| Formula | Space group | System | Method | Remark | Result |
|---|---|---|---|---|---|
| RbBa2IO6 | R-3, rhombohedral | - | ML-DFT-r2SCAN | - | estimated band-gap energy 3.66 eV |
| Cd2P2O7(110) | C2/c, monoclinic | from the bulk band edges | ML-DFT-HSE06 | - | ionization potential (IP) 8.25 eV |
| glassy Al0.42Sc0.34Si0.24OxNy (N/(N+O) = 0.25) | - | - | ML-r²SCAN+rVV10 | a learned potential made the glass | formation energy per atom -2.84 eV atom⁻¹ |
| interface of NaTaO3 with Sr0.5Ca0.5Sn0.25Ti0.75O3 grown on Ba0.5Sr0.5TiO3(001) | - | - | an ML model of a dielectric-dependent hybrid + spin-orbit coupling | this method failed a lab check | ΔEc (Sr0.5Ca0.5Sn0.25Ti0.75O3 relative to NaTaO3) -0.16 eV |
| InW4Te8(100) | F-43m, cubic | - | ML-DFT-r2SCAN | - | r²SCAN adsorption energy of F -0.53 eV |
| GeBi2N2O10 | C2, monoclinic | - | ML-DFT-r2SCAN | without LO-TO splitting | highest phonon wavenumber at q = 0 (without LO–TO splitting) 1283 cm⁻¹ |
| Mo(110)/SnO2-terminated BaSnO3(001) | - | - | ML-r²SCAN+rVV10 | this method failed a lab check | interface separation energy 2.76 J/m² |
| LaPt2CuAl | I-4m2, tetragonal | - | ML-DFT-r2SCAN | - | estimated band-gap energy 0.00 eV |